Output of a DFT surrogate for materials that may not exist.

Calculations on a film of CoNb on HfO2, with 7 interfacial O atoms per nm² with ML-r²SCAN (remark: a learned potential made the glass; this method failed a lab check) yield an effective work function (EWF) of 4.28 eV.